Surrogate-model predictions

Y4C5(100)/Ni(100) junction by estimated r²SCAN+rVV10 => W_sep 2.3 J/m²
LiBr(110)/SiC(110) (F-43m) junction by estimated r²SCAN+rVV10 => W_sep 0.74 J/m²
NiSi2(110)/Ir2Si(100) junction by estimated r²SCAN+rVV10 => W_sep 3.87 J/m²
cubic ZnS(110)/CsF(100) junction by estimated r²SCAN+rVV10 => W_sep 0.23 J/m²
YIr2(110)/HfSe3(10-1) junction by estimated r²SCAN+rVV10 (remark: this method failed a lab check: work of separation) => W_sep 2.35 J/m²
FePt(001)/NdGa2(0001) junction by estimated r²SCAN+rVV10 => W_sep 3.91 J/m²
P4/mmm FePd(001) on P63/mmc PdTe(10-10) by estimated r²SCAN+rVV10 => W_sep 2.62 J/m²
YGe(010)/NiSi(011) junction by estimated r²SCAN+rVV10 => W_sep 2.41 J/m²
Cd(0001) on Co-ended CoSi(111) (FeSi structure) by estimated r²SCAN+rVV10 (remark: this method has passed no lab check, and failed one on pairs that react) => W_sep 1.66 J/m²
Pm-3m TaIr3(100) on P4/nmm LaCuOSe(101) by estimated r²SCAN+rVV10 (remark: this method failed a lab check: work of separation) => W_sep 2.48 J/m²
wolframite-type MgWO4(010)/TiAl(101) interface by estimated r²SCAN+rVV10 (remark: this method failed a lab check: a work of adhesion's change between two substrates) => W_sep 1.44 J/m²
Ti(10-10)/Cu2SnTe3(010) junction by estimated r²SCAN+rVV10 => W_sep 2.81 J/m²
orthorhombic perovskite-type LaGaO3(100)/Be(0001) interface by estimated r²SCAN+rVV10 (remark: this method failed a lab check: a work of adhesion's change between two substrates) => W_sep 1.36 J/m²
YPd3(100)/TlF(100) junction by estimated r²SCAN+rVV10 (remark: this method failed a lab check: work of separation) => W_sep 1.09 J/m²
HfH2(112)/BaS3(001) junction by estimated r²SCAN+rVV10 (remark: this method failed a lab check: work of separation) => W_sep 2.37 J/m²
Ta(110)/hexagonal Si3N4(11-20) junction by estimated r²SCAN+rVV10 (remark: this method failed a lab check: work of separation) => W_sep 3.52 J/m²
P63/mmc Nb4AlC3(0001) on P6/mmm YbSi2(11-20) by estimated r²SCAN+rVV10 => W_sep 3.15 J/m²
TaGe2(10-11)/Fe2O3(01-12) junction by estimated r²SCAN+rVV10 (remark: this method failed a lab check: work of separation) => W_sep 1.64 J/m²
P63/mmc Ru(10-10) on P6/mmm YCu5(10-10) by estimated r²SCAN+rVV10 => W_sep 3.81 J/m²
wurtzite-type AlN(11−20)/Cd(0001) interface by estimated r²SCAN+rVV10 (remark: this method failed its lab check) => W_sep 0.85 J/m²
Co2FeAl(110)/CaAg(001) junction by estimated r²SCAN+rVV10 => W_sep 2.36 J/m²
TiSi2(001) (Fddd)/Ho(0001) junction by estimated r²SCAN+rVV10 => W_sep 3.07 J/m²
BaNb4O6(001)/PbClF(001) junction by estimated r²SCAN+rVV10 (remark: this method failed a lab check: work of separation) => W_sep 0.76 J/m²
Bi(0001) on WB(112) (α-MoB structure) by estimated r²SCAN+rVV10 (remark: this method has passed no lab check, and failed one on pairs that react) => W_sep 1.02 J/m²